Machine-learning estimates, not calculations

ML-HSE gives a Ti–Cr defect pair (Ti_{Hf}–Cr_{i}) in o-HfO2 (Pca21) (remark: shallow levels aren't counted) a transition level ε(-1/-2) measured down from the CBM of 1.05 eV.
ML-estimated r²SCAN predicts that diffusion of the H_{Cu}-V_{Cu} complex in fcc Cu has a migration barrier of 0.58 eV.
ML-estimated HSE gives Mg migration by the vacancy mechanism in ZnTe (F-43m) (zinc-blende, on Zn's site, paired with a vacancy of Zn, charge -2) a migration barrier of 1.3 eV.
estimated r²SCAN predicts that B_{i} migration in zinc-blende CdTe (q = -1) has a migration barrier of 0.77 eV.
ML-predicted HSE gives interstitial Cu next to interstitial Cu in 2H-MoS2 (P63/mmc) a complex binding energy (energy released on pairing) for (Cu_{i}-Cu_{i})•• formed from Cu_{i}• + Cu_{i}• of -0.2 eV.
ML-predicted HSE gives Au on Si's site next to Pt on Si's site in diamond cubic Si (Fd-3m) (remark: shallow levels aren't counted) a transition level ε(0/-1) measured from the VBM of 0.57 eV.
estimated HSE predicts that a Li–Zn defect pair (Li_{Al}–Zn_{Al}) in α-Al2O3 (R-3c) (remark: shallow levels aren't counted) has a transition level ε(0/-1) measured from the VBM of 1.17 eV.
surrogate HSE predicts that a Li–Sc defect pair (Li_{Sn}–Sc_{Sn}) in alpha-SnO (P4/nmm) has a complex binding energy (energy released on pairing) for (Li_{Sn}-Sc_{Sn})′′ formed from Li_{Sn}′ + Sc_{Sn}′ of -0.18 eV.
ML-estimated r²SCAN gives vanadium migration by the interstitial mechanism in SnO2 (P42/mnm) (rutile, charge +5) a migration barrier of 0.64 eV.
surrogate HSE predicts that a Nb–H defect pair (Nb_{Be}–H_{i}) in wurtzite BeO has a complex binding energy (energy released on pairing) for (Nb_{Be}-H_{i})•• formed from Nb_{Be}• + H_{i}• of -0.2 eV.
ML-estimated HSE gives interstitial C next to interstitial N in alpha-quartz SiO2 (P3221) (remark: shallow levels aren't counted) a transition level ε(+2/+1) measured from the VBM of 0.25 eV.
ML-predicted HSE gives a Ca–Mg defect pair (Ca_{Ge}–Mg_{Ge}) in rutile GeO2 (P42/mnm) a complex binding energy (energy released on pairing) for (Ca_{Ge}-Mg_{Ge})′′′ formed from Ca_{Ge}′ + Mg_{Ge}′′ of -0.18 eV.
ML-HSE predicts that N on C's site next to interstitial K in C (Fd-3m) (remark: shallow levels aren't counted) has a transition level ε(+2/+1) measured from the VBM of 1.53 eV.
surrogate HSE gives a Si–K defect pair (Si_{O}–K_{i}) in zircon-type ZrSiO4 (remark: shallow levels aren't counted) a transition level ε(0/-1) measured down from the CBM of 2.72 eV.
estimated HSE gives As on Ge's site next to Hf on Ge's site in diamond-cubic Ge (Fd-3m) a complex binding energy (energy released on pairing) for (As_{Ge}-Hf_{Ge})• formed from As_{Ge}• + Hf_{Ge}× of 0.31 eV.
ML-HSE gives Si on N's site next to interstitial Mn in beta-Si3N4 (P63/m) (remark: shallow levels aren't counted) a transition level ε(0/-1) measured from the VBM of 4.53 eV.
ML-HSE gives a C–H defect pair (C_{i}–H_{i}) in wurtzite ZnO a complex binding energy (energy released on pairing) for (C_{i}-H_{i})••• formed from C_{i}•• + H_{i}• of -0.73 eV.
ML-HSE predicts that diffusion of the O_{Si}-V_{Si} complex in 3C-SiC (q = +2) has a migration barrier of 7.77 eV.
surrogate HSE predicts that Ba on Ga's site next to Ge on Ga's site in β-Ga2O3 (C2/m) has a complex binding energy (energy released on pairing) for neutral pair from neutral constituents of 3.48 eV.
ML-estimated HSE predicts that a Sr–C defect pair (Sr_{La}–C_{i}) in hexagonal La2O3 (P-3m1) has a complex binding energy (energy released on pairing) for (Sr_{La}-C_{i})′′′ formed from Sr_{La}′ + C_{i}′′ of -0.11 eV.
ML-HSE gives a Ca–Mg defect pair (Ca_{Sr}–Mg_{Ti}) in antiferrodistortive SrTiO3 a complex binding energy (energy released on pairing) for Fermi level at the host's own trapped hole's level of 0.17 eV.
ML-predicted HSE predicts that P on O's site next to Sb on Zr's site in monoclinic ZrO2 (P21/c) (remark: shallow levels aren't counted) has a transition level ε(+8/+6) measured from the VBM of 1.02 eV.
ML-estimated r²SCAN gives Sn migration by the interstitial mechanism in Si2N2O (Cmc21) (orthorhombic, charge 0) a migration barrier of 0.89 eV.
ML-predicted HSE gives diffusion of the S_{O}-V_{O} complex in bixbyite Y2O3 (q = +2) a migration barrier of 1.87 eV.
ML-estimated r²SCAN gives Cr_{i} migration in zinc-blende GaAs (q = +2) a migration barrier of 0.72 eV.
ML-predicted HSE predicts that Ag on Al's site next to interstitial Cu in zinc-blende AlAs (F-43m) has a complex binding energy (energy released on pairing) for (Ag_{Al}-Cu_{i})× formed from Ag_{Al}′ + Cu_{i}• of 0.73 eV.
estimated HSE gives a Se–vacancy defect pair (Se_{N}–V_{Al}) in wurtzite AlN (P63mc) (remark: shallow levels aren't counted) a transition level ε(-1/-2) measured from the VBM of 2.67 eV.
ML-estimated HSE predicts that a Cr–N defect pair (Cr_{i}–N_{i}) in hafnium zirconium oxide (HfZrO4) (Pc) (ordered alloy) has a complex binding energy (energy released on pairing) for neutral pair from neutral constituents of 2.07 eV.
surrogate HSE predicts that Au migration by the interstitial mechanism in WSe2 (P63/mmc) (bulk 2H, charge +1) has a migration barrier of 0.79 eV.
surrogate HSE predicts that O on P's site next to Ta on In's site in zinc-blende InP (F-43m) has a complex binding energy (energy released on pairing) for (O_{P}-Ta_{In})• formed from O_{P}× + Ta_{In}• of 0.75 eV.
surrogate HSE predicts that a Sn–Zn defect pair (Sn_{Zn}–Zn_{i}) in zinc-blende ZnSe (F-43m) has a complex binding energy (energy released on pairing) for (Sn_{Zn}-Zn_{i})•• formed from Sn_{Zn}× + Zn_{i}•• of 0.57 eV.
estimated HSE predicts that a vacancy of N next to interstitial Be in wurtzite GaN (P63mc) has a complex binding energy (energy released on pairing) for (V_{N}-Be_{i})••• formed from V_{N}• + Be_{i}•• of -0.49 eV.